Surrogate-model predictions

{"compound": "P4/mcc TaTe4(100) on Pm-3n V3Ge(100)", "method": "ML-predicted r2SCAN+rVV10", "work of separation [J m-2]": 2.6}
{"compound": "tetragonal Hf3Si2 (100)/tetragonal Ba2OTe (001) interface", "method": "ML-predicted r2SCAN+rVV10", "remark": "this method failed a lab check: work of separation", "work of separation [J m-2]": 1.24}
{"compound": "cubic YbHg (100)/tetragonal SrWO4 (101) interface", "method": "ML-predicted r2SCAN+rVV10", "remark": "this method failed a lab check: work of separation", "work of separation [J m-2]": 1.19}
{"compound": "rhombohedral Ni3C (11-23)/orthorhombic Nb2C (100) interface", "method": "ML-predicted r2SCAN+rVV10", "work of separation [J m-2]": 4.03}
{"compound": "AgMg (110)/Ga2O3 (0001) (corundum type)", "method": "ML-predicted r2SCAN+rVV10", "remark": "this method failed a lab check: a work of adhesion's change between two substrates", "work of separation [J m-2]": 2.21}
{"compound": "Pm-3m LuMg(111) on F-43m TmNiSb(110)", "method": "ML-predicted r2SCAN+rVV10", "remark": "this method failed a lab check: work of separation", "work of separation [J m-2]": 2.32}
{"compound": "cubic LaMg3 (100)/cubic Rh (110) interface", "method": "ML-predicted r2SCAN+rVV10", "work of separation [J m-2]": 4.18}
{"compound": "orthorhombic NiGe (101)/orthorhombic CuSe2 (010) interface", "method": "ML-predicted r2SCAN+rVV10", "work of separation [J m-2]": 1.5}
{"compound": "tetragonal TiSb2 (101)/hexagonal GaN (11-20) interface", "method": "ML-predicted r2SCAN+rVV10", "remark": "this method failed a lab check: work of separation", "work of separation [J m-2]": 1.54}
{"compound": "cubic TbMg (100)/cubic LuRh2 (111) interface", "method": "ML-predicted r2SCAN+rVV10", "work of separation [J m-2]": 3.57}
{"compound": "cubic LaBi (100)/cubic Mo3Si (100) interface", "method": "ML-predicted r2SCAN+rVV10", "work of separation [J m-2]": 2.47}
{"compound": "hexagonal MgB2 (10-10)/rhombohedral PtCoO2 (01-12) interface", "method": "ML-predicted r2SCAN+rVV10", "work of separation [J m-2]": 3.2}
{"compound": "orthorhombic AuSn4 (001)/trigonal Ag2F (01-11) interface", "method": "ML-predicted r2SCAN+rVV10", "work of separation [J m-2]": 1.06}
{"compound": "Fdd2 Au2O3(100) on Fd-3m Si(111)", "method": "ML-predicted r2SCAN+rVV10", "work of separation [J m-2]": 4.34}
{"compound": "tetragonal In (001)/tetragonal Ta2Ni (110) interface", "method": "ML-predicted r2SCAN+rVV10", "work of separation [J m-2]": 3.07}
{"compound": "Sr (111)/rock salt-type NbN (001)", "method": "ML-predicted r2SCAN+rVV10", "remark": "this method has passed no lab check, and failed one on pairs that react", "work of separation [J m-2]": 1.19}
{"compound": "Be (0001)/B-type pentoxide-type Ta2O5 (100)", "method": "ML-predicted r2SCAN+rVV10", "remark": "this method failed a lab check: a work of adhesion's change between two substrates", "work of separation [J m-2]": 0.81}
{"compound": "Li (110)/HfO2 (100) (polar orthorhombic hafnia type)", "method": "ML-predicted r2SCAN+rVV10", "remark": "this method failed a lab check: a work of adhesion's change between two substrates", "work of separation [J m-2]": 1.56}
{"compound": "cubic VN (100)/cubic ThP (100) interface", "method": "ML-predicted r2SCAN+rVV10", "work of separation [J m-2]": 1.43}
{"compound": "orthorhombic VB (010)/tetragonal AgAlTe2 (103) interface", "method": "ML-predicted r2SCAN+rVV10", "remark": "this method failed a lab check: work of separation", "work of separation [J m-2]": 2.23}
{"compound": "Al (111)/Co2Si-type Ni2Si (100)", "method": "ML-predicted r2SCAN+rVV10", "remark": "this method has passed no lab check, and failed one on pairs that react", "work of separation [J m-2]": 3.12}
{"compound": "F-43m GaAs(100) on P-43m Cu3TaSe4(100)", "method": "ML-predicted r2SCAN+rVV10", "work of separation [J m-2]": 0.88}
{"compound": "cubic CdF2 (111)/orthorhombic SrV2O6 (001) interface", "method": "ML-predicted r2SCAN+rVV10", "work of separation [J m-2]": 0.65}
{"compound": "Cd(0001) on CeO2(111) (fluorite structure)", "method": "ML-predicted r2SCAN+rVV10", "remark": "this method failed a lab check: a work of adhesion's change between two substrates", "work of separation [J m-2]": 0.79}
{"compound": "orthorhombic TiSi (210)/hexagonal Ru (10-11) interface", "method": "ML-predicted r2SCAN+rVV10", "work of separation [J m-2]": 4.7}
{"compound": "cubic TaN (100)/cubic Th (100) interface", "method": "ML-predicted r2SCAN+rVV10", "work of separation [J m-2]": 2.67}
{"compound": "cubic ScB12 (100)/cubic YZn (100) interface", "method": "ML-predicted r2SCAN+rVV10", "work of separation [J m-2]": 3.95}
{"compound": "orthorhombic YGe3 (001)/tetragonal AgAlSe2 (103) interface", "method": "ML-predicted r2SCAN+rVV10", "remark": "this method failed a lab check: work of separation", "work of separation [J m-2]": 1.05}
{"compound": "cubic LaTe (100)/orthorhombic BaSi2O5 (100) interface", "method": "ML-predicted r2SCAN+rVV10", "remark": "this method failed a lab check: work of separation", "work of separation [J m-2]": 0.64}
{"compound": "hexagonal Zn (10-10)/cubic NbRh3 (111) interface", "method": "ML-predicted r2SCAN+rVV10", "work of separation [J m-2]": 4.08}
{"compound": "trigonal SiTe2 (0001)/cubic HoS (100) interface", "method": "ML-predicted r2SCAN+rVV10", "work of separation [J m-2]": 1.01}
{"compound": "tetragonal Nb3Si2 (100)/tetragonal Ti5Se4 (110) interface", "method": "ML-predicted r2SCAN+rVV10", "work of separation [J m-2]": 2.66}